Neural-network predictions for materials that may not exist

| compound | symmetry | method | conduction spin splitting coefficient α [eV Å] |
|---|---|---|---|
| Ca3Y2Si3O12 | Ia-3d, No. 230 | ML-r²SCAN+SOC | 0.000 |